Surrogate-model predictions

We ran ML-predicted HSE06 on the As-Ga pair (As<sub>O</sub>–Ga<sub>Zr</sub>) in monoclinic ZrO<sub>2</sub> (P2<sub>1</sub>/c) (remark: shallow levels aren't counted) and found that its transition level ε(+7/+6) measured from the VBM is 0.01 eV.
When the Ca-N pair (Ca<sub>Al</sub>–N<sub>i</sub>) in AlN is calculated with ML-HSE06 (remark: shallow levels aren't counted), the transition level ε(-1/-2) measured from the VBM is 3.42 eV.
When the complex formed by Al on the Si site and the vanadium interstitial in 4H-SiC (P6<sub>3</sub>mc) is calculated with surrogate HSE06 (remark: shallow levels aren't counted), the transition level ε(+1/0) measured from the VBM is 1.97 eV.
When the Sc-W pair (Sc<sub>Hf</sub>–W<sub>Hf</sub>) in ferroelectric orthorhombic HfO<sub>2</sub> is calculated with surrogate HSE06 (remark: shallow levels aren't counted), the transition level ε(-4/-5) measured from the VBM is 5.54 eV.
We ran estimated HSE06 on the Al-Zn pair (Al<sub>Si</sub>–Zn<sub>Si</sub>) in Si (remark: shallow levels aren't counted) and found that its transition level ε(0/-1) measured from the VBM is 0.28 eV.
We ran estimated HSE06 on the Ca-N pair (Ca<sub>In</sub>–N<sub>O</sub>) in InGaZnO<sub>4</sub> (P2/m) (long-range-ordered alloy) (remark: shallow levels aren't counted) and found that its transition level ε(+3/-1) measured from the VBM is 1.52 eV.
We ran ML-predicted HSE06 on the Ti-Be pair (Ti<sub>Zn</sub>–Be<sub>i</sub>) in ZnSe (remark: shallow levels aren't counted) and found that its transition level ε(+3/+2) measured from the VBM is 0.5 eV.
When the C-Ni pair (C<sub>As</sub>–Ni<sub>i</sub>) in GaAs is calculated with ML-predicted HSE06 (remark: shallow levels aren't counted), the transition level ε(0/-1) measured from the VBM is 0.53 eV.
We ran ML-predicted HSE06 on the C-O pair (C<sub>i</sub>–O<sub>i</sub>) in alpha-quartz SiO<sub>2</sub> (P3<sub>2</sub>21) (remark: shallow levels aren't counted) and found that its transition level ε(0/-1) measured from the VBM is 5.17 eV.
We ran ML-predicted HSE06 on the C-S pair (C<sub>O</sub>–S<sub>O</sub>) in ZnO (remark: shallow levels aren't counted) and found that its transition level ε(+1/0) measured from the VBM is 1.02 eV.
We ran ML-estimated HSE06 on Sr on Ti's site next to interstitial C in anatase TiO2 (I41/amd) (remark: shallow levels aren't counted) and found that its transition level ε(+3/+2) measured from the VBM is 0.8 eV.
We ran ML-estimated HSE06 on the F-vacancy pair (F<sub>S</sub>–V<sub>Zn</sub>) in zincblende ZnS (F-43m) (remark: shallow levels aren't counted) and found that its transition level ε(+1/-1) measured from the VBM is 0.58 eV.
We ran ML-predicted HSE06 on the H-Li pair (H<sub>i</sub>–Li<sub>i</sub>) in BN (F-43m) (remark: shallow levels aren't counted) and found that its transition level ε(+2/0) measured from the VBM is 2.9 eV.
When the Na-Si pair (Na<sub>Al</sub>–Si<sub>Al</sub>) in α-Al<sub>2</sub>O<sub>3</sub> is calculated with ML-estimated HSE06 (remark: shallow levels aren't counted), the transition level ε(-1/-3) measured from the VBM is 7.71 eV.
We ran estimated HSE06 on the vacancy-F pair (V<sub>N</sub>–F<sub>i</sub>) in GaN (remark: shallow levels aren't counted) and found that its transition level ε(+2/0) measured from the VBM is 1.19 eV.
We ran surrogate HSE06 on Mg on C's site next to Pd on C's site in C (Fd-3m) (remark: shallow levels aren't counted) and found that its transition level ε(0/-1) measured from the VBM is 3.42 eV.
We ran ML-predicted HSE06 on P on O's site next to Y on Al's site in rhombohedral LaAlO3 (R-3c) (remark: shallow levels aren't counted) and found that its transition level ε(+5/+3) measured from the VBM is 1.5 eV.
We ran estimated HSE06 on Au on Si's site next to F on Si's site in zinc-blende SiGe (F-43m) (an ordered alloy) (remark: shallow levels aren't counted) and found that its transition level ε(+1/0) measured from the VBM is 0.44 eV.
When La on Ce's site next to interstitial N in ceria (CeO2) (Fm-3m) is calculated with ML-HSE06 (remark: shallow levels aren't counted), the transition level ε(+4/+2) measured from the VBM is 1.03 eV.
We ran ML-HSE06 on the Li-Ni pair (Li<sub>Ga</sub>–Ni<sub>i</sub>) in β-Ga<sub>2</sub>O<sub>3</sub> (remark: shallow levels aren't counted) and found that its transition level ε(+1/0) measured from the VBM is 0.94 eV.
We ran surrogate HSE06 on the Ti-Be pair (Ti<sub>Si</sub>–Be<sub>i</sub>) in beta-Si<sub>3</sub>N<sub>4</sub> (remark: shallow levels aren't counted) and found that its transition level ε(+2/+1) measured from the VBM is 1.93 eV.
When the Mg-Mn pair (Mg<sub>Zr</sub>–Mn<sub>Hf</sub>) in ordered Hf<sub>0.5</sub>Zr<sub>0.5</sub>O<sub>2</sub> (Pc) (long-range-ordered alloy) is calculated with ML-predicted HSE06 (remark: shallow levels aren't counted), the transition level ε(-3/-4) measured from the VBM is 3.22 eV.
We ran surrogate HSE06 on the Ga-Cl pair (Ga<sub>La</sub>–Cl<sub>i</sub>) in A-La<sub>2</sub>O<sub>3</sub> (remark: shallow levels aren't counted) and found that its transition level ε(+2/+1) measured from the VBM is 0.55 eV.
We ran ML-HSE06 on Mo on Y's site next to interstitial K in cubic Y2O3 (Ia-3) (remark: shallow levels aren't counted) and found that its transition level ε(-1/-2) measured from the VBM is 5.51 eV.